According to ML-DD-RSH-CAM, Cl on O's site in B6O (space group R-3m) (remark: further charges may be stable) has an acceptor ionization energy (0/-1) of 3.22 eV.

At the ML-r2SCAN+rVV10 level, triclinic C24H26Cd2N4O10 (space group No. 2) shows a me* of 9.3 m₀.

According to an ML model of a dielectric-dependent hybrid with spin–orbit coupling, SrTiO3/BaZr0.25Sn0.75O3 on BaSnO3(001) (remark: this method failed a lab check) has a VBM of the first layer relative to the second layer of 0.88 eV.

According to ML-r2SCAN, La2MgPd3As4 (space group Amm2) has a bulk modulus K of 97 GPa.